Surrogate-model predictions

Formula & Method & Remark & Ideal work of separation (W_sep) [J m-2] \\
\hline
V3B4 (001) [Immm]/Ni3Sn4 (001) [C2/m] junction & surrogate r2SCAN+rVV10 & - & 3.2 \\
Ru5Si3 (110) [Pbam]/Rb2O (110) [Fm-3m] junction & surrogate r2SCAN+rVV10 & this method failed a lab check: work of separation & 1.6 \\
TlErS2 (0001) [R-3m]/Ge (100) [Fd-3m] junction & surrogate r2SCAN+rVV10 & - & 0.4 \\
MnPt (001) [P4/mmm]/TiW (100) [Fd-3m] [bcc (100)] junction & surrogate r2SCAN+rVV10 & - & 4.2 \\